Machine-learning estimates, not calculations

## cubic thorium monoselenide (100) on top of tetragonal V8N(100)
ML-predicted r²SCAN+rVV10 results
ideal work of separation: 2.53 J m-2